| Compound | Space group | System | Functional | Remark | Result |
|---|---|---|---|---|---|
| LaZn(100) [Pm-3m]/silica(001) [I-42d] | - | - | ML-r²SCAN+rVV10 with HSE06 band edges | this method failed a lab check | n-type barrier height 2.09 eV |
| tetragonal Zn2PtO4 | I-42d | (110) surface | ML-DFT (r2SCAN) | - | γ_surf 1.45 J m⁻² |